{"formula": "Co3PtTe8", "sg": "Fdd2", "xc": "ML-r2SCAN+rVV10", "ΔH_f [eV per atom]": -0.19}
{"formula": "CsSi3As3", "sg": "Pmn2_1", "xc": "ML-hybrid DFT (HSE06)", "ΔH_f [eV per atom]": -0.28}